{"compound": "single-layer ZrNCl/Ta2Se interface", "method": "ML-r2SCAN+rVV10", "unrelaxed W_sep [J/m2]": 0.31}
{"compound": "Mg3OS2", "space_group": "P-3m1", "method": "ML-DD-RSH-CAM with spin-orbit coupling", "predicted band gap [eV]": 5.06}
{"compound": "Mg7Ga4Hg7Se10S7", "space_group": "I-4", "method": "ML-HSEsol", "static dielectric constant κ": 12.2}
{"compound": "monoclinic Zn3Mo2O9(10-2)/cubic GaAs(110)", "method": "ML-r2SCAN+rVV10 with HSE06 band edges", "valence band discontinuity ΔEv (positive if higher in Zn3Mo2O9) [eV]": -2.71}
{"compound": "ErGa2 on InAlAs2(110)", "method": "ML-r²SCAN", "interfacial energy [J/m2]": 0.27}
{"compound": "barium tin hydride (BaSnH3)", "space_group": "P6_3/mmc, hexagonal", "method": "ML-r²SCAN", "formation energy [eV atom⁻¹]": -0.41}
{"compound": "InGaSb (In content 25%)–InAlSb (In content 25%) heterointerface on In0.25Ga0.75Sb(110)", "method": "ML-HSE06 with spin–orbit coupling", "remark": "this method failed a lab check", "valence band discontinuity ΔEv (positive if higher in In0.25Ga0.75Sb) [eV]": 0.32}
{"compound": "Mn-Cu-Al compound MnCuAl2", "space_group": "P4/mmm, tetragonal", "method": "ML-r²SCAN", "rigidity modulus [GPa]": 72}